Estimates, from a fitted model

# ML-estimated volume per atom [Å³]; ML-estimated Young modulus [gigapascals]; ML-estimated bulk modulus B [GPa]
AsCuHBaO5 | 13.12 76 59
S6Cl2O11 | 18.19 14.8 9.8
Zn3Na2Te4O12 | 15.21 52 36.7
RbH4Ru3S3N3O | 15.14 45.4 32.4
ZrP2H6C4Cl4 | 16.82 13.5 9.2
Ni3K2Se4O12 | 14.40 63 42.6
Na2BaBF7 | 13.52 45.7 39.7
Gd2WO6 | 13.19 162 142
Re3K2O6 | 13.60 160 121
CsMg2H2Ru3N3O (Pbca) | 14.02 85 62
Pb2Ba7 | 48.0 20.8 15.3
Ba2O3 | 18.45 77 72
Hf2SO2 | 13.94 221 179
CdH6C4O4 | 9.88 23.6 16.7
Al3NbEr10 | 26.3 81 60
Li4B10H4O19 (#15) | 8.58 86 47.6
Ca2Te3ClO9 | 15.48 72 56
VCs2Se5O | 31.3 17.4 13.9
AlH5N6P2O6 (#14) | 10.02 45.6 26.1
ZnRb4Te3O | 36.3 23.5 18.3
Sr5Co5ClO13 | 13.22 114 105
Pr4Ga1.96In0.04O9 | 15.68 134 119
AgScI4O12 | 15.17 52 39.4
ScEuSe3 | 24.6 72 65
SiBi | 27.8 46.9 37.9
Cd3Eu | 25.4 57 43.0
Zn2Mg2Ba | 25.9 42.0 32.1
NiCdGe | 15.97 110 106
V2YRb3O8 | 17.56 63 46.6
Gd2Ti2Se2O5 | 15.88 132 106
Rb2RuCu2S4 | 22.9 38.2 30.5
SmH6C6SClO8 | 11.37 31.1 23.9